CuO6Se2Sr (space group C2/c)
functional: ML-DFT (r2SCAN)
remark: without LO-TO splitting
ω_max(Γ): 850 cm⁻¹

K2SbNbSe4 (space group Fddd)
functional: ML-HSEsol
remark: without LO-TO splitting
ω_max(Γ): 307 cm⁻¹

AlCuPtS3 (space group P-1)
functional: ML-DFT (r2SCAN)
remark: without LO-TO splitting
ω_max(Γ): 463 cm⁻¹

Ba8IrRh2 (space group C2)
functional: ML-r²SCAN+rVV10
remark: without LO-TO splitting
ω_max(Γ): 136 cm⁻¹

BiSeTe (space group P21/c)
functional: ML-r²SCAN+rVV10
remark: without LO-TO splitting
ω_max(Γ): 190 cm⁻¹

Rh3Se2 (space group Cmcm)
functional: ML-DFT (r2SCAN)
remark: without LO-TO splitting
ω_max(Γ): 248 cm⁻¹

Ca6In2O19P4 (space group P21/c)
functional: ML-DFT (r2SCAN)
remark: without LO-TO splitting
ω_max(Γ): 1107 cm⁻¹

CaGdTh(PO4)3 (space group P1)
functional: ML-DFT (r2SCAN)
remark: without LO-TO splitting
ω_max(Γ): 1134 cm⁻¹

GePtTe (space group P213)
functional: ML-DFT (r2SCAN)
remark: without LO-TO splitting
ω_max(Γ): 221 cm⁻¹

Be9O38Pb7W2Zr8 (space group P-1)
functional: ML-B3LYP
remark: without LO-TO splitting
ω_max(Γ): 980 cm⁻¹

AgIn7Se13Te2Zn4 (space group Fmm2)
functional: ML-r²SCAN+rVV10
remark: without LO-TO splitting
ω_max(Γ): 231 cm⁻¹

Ag7LiTe8Ti2 (space group P-1)
functional: ML-DFT (r2SCAN)
remark: without LO-TO splitting
ω_max(Γ): 298 cm⁻¹

Y6V2Co4Sb5Se9 (space group P-6)
functional: ML-r²SCAN+rVV10
remark: without LO-TO splitting
ω_max(Γ): 277 cm⁻¹

BeF6NiSn (space group P312)
functional: ML-r²SCAN+U
remark: without LO-TO splitting
ω_max(Γ): 639 cm⁻¹

Ge7Nb6Ni16 (space group Fm-3m)
functional: ML-DFT (r2SCAN)
remark: without LO-TO splitting
ω_max(Γ): 336 cm⁻¹

CoLaO6RhY (space group P21/c)
functional: ML-PBEsol+U
remark: without LO-TO splitting
ω_max(Γ): 635 cm⁻¹

Cs4Na4Pd3RuTe8 (space group Imm2)
functional: ML-DFT (r2SCAN)
remark: without LO-TO splitting
ω_max(Γ): 242 cm⁻¹

B2BeC2 (space group Pmc21)
functional: ML-DFT (r2SCAN)
remark: without LO-TO splitting
ω_max(Γ): 1305 cm⁻¹

K3GdBr6 (space group C2)
functional: ML-r²SCAN+rVV10
remark: without LO-TO splitting
ω_max(Γ): 179 cm⁻¹

HfNa2O6Te (space group P21/c)
functional: ML-DFT (r2SCAN)
remark: without LO-TO splitting
ω_max(Γ): 848 cm⁻¹

Ca2Cu2Ga (space group C2/c)
functional: ML-DFT (r2SCAN)
remark: without LO-TO splitting
ω_max(Γ): 218 cm⁻¹

ordered Al1.5In0.5Si0.75Ge0.25S5 (space group P1)
functional: ML-DFT (r2SCAN)
remark: without LO-TO splitting
ω_max(Γ): 584 cm⁻¹

AsBiCa2Fe (space group P21/m)
functional: ML-r²SCAN+rVV10
remark: without LO-TO splitting
ω_max(Γ): 291 cm⁻¹

Al2CoMnO6 (space group R3)
functional: ML-r²SCAN+U
remark: without LO-TO splitting
ω_max(Γ): 717 cm⁻¹